Estimates from a network trained on simulations for materials that may not exist

ML-r2SCAN meta-GGA gives the tetragonal indium iron silicide InFeSi(001) surface [I4/mmm] a workfunction of 3.9 eV.
ML-r2SCAN with HSE06's shift predicts that amorphous tantalum hafnium gallium oxide (Hf/(Ta+Hf+Ga) = 0.18, Ga/(Ta+Hf+Ga) = 0.16) (remark: a learned potential made the glass; this method failed a lab check) has a predicted Tauc-plot optical bandgap of 4.8 eV.
ML-HSE06 hybrid DFT gives GePd2O6 [Pbcn] a predicted E_gap of 2.1 eV.
ML-r2SCAN+U predicts that YCu4Co3O12 [Im-3] has an E_form of -1.2 eV per atom.
ML-HSE06 + spin-orbit coupling gives Al0.4375Ga0.5625As/Si0.90625Sn0.09375 on Ge(110) (remark: this method failed a lab check) a barrier height for holes going from Al0.4375Ga0.5625As to Si0.90625Sn0.09375 of -0.3 eV.
ML-r2SCAN meta-GGA gives amorphous Sc52Si33Ta15 oxide (remark: a learned potential made the glass) a formation energy per atom of -3.3 eV per atom.
ML-r2SCANh predicts that rhombohedral Zr2SnC6O6N6 [R-3] has an electronic contribution to the dielectric constant of 3.4.
ML-r2SCAN+rVV10 with HSE06 band edges predicts that an aluminum interstitial (Al_i) in tetragonal indium aluminum antimonide InAlSb2 [P-4m2] (remark: further charges may be stable) has a (+1/0) charge transition level above the VBM of 1.3 eV.
an ML model of a dielectric-dependent hybrid + spin-orbit coupling predicts that β-Al0.5In0.25Ga1.25O3/β-Al1.5In0.25Ga0.25O3 on a (010) β-Ga2O3 substrate (remark: this method failed a lab check) has a barrier height for electrons going from β-Al0.5In0.25Ga1.25O3 to β-Al1.5In0.25Ga0.25O3 of 0.7 eV.
ML-HSE06 hybrid DFT gives Ba2La2O5 [Cmce] an electronic contribution to the dielectric constant of 4.1.
ML-r2SCAN+rVV10 with HSE06 band edges predicts that I4/mmm In(110) on top of Fm-3m BaF2(111) (remark: this method failed a lab check) has a Schottky barrier to the conduction band of 3.0 eV.
ML-r2SCAN+rVV10 gives monoclinic HfSc6MnSe7S5 [C2/m] an electron effective mass of 0.7 m0.
ML-r2SCAN+rVV10 predicts that tetragonal strontium gallium aluminum sulfide SrGaAlS4 [P4/nbm] (T/K = 300) has an isotope-pure lattice thermal conductivity (LTC) of 4 W/mK.
ML-HSE06 + spin-orbit coupling predicts that In0.25Ga0.75As/In0.0625Ga0.9375As0.8125P0.1875 on GaAs(001) (remark: this method failed a lab check) has a barrier height for electrons going from In0.25Ga0.75As to In0.0625Ga0.9375As0.8125P0.1875 of 0.3 eV.
ML-r2SCAN meta-GGA predicts that Ca2Pd3AgSb4 [P-4m2] has a plasma frequency of 4.1 eV.
ML-r2SCAN meta-GGA predicts that the triclinic Y16Ga15GeO48(1-11) surface [P-1] has a γ_surf of 1.3 J/m².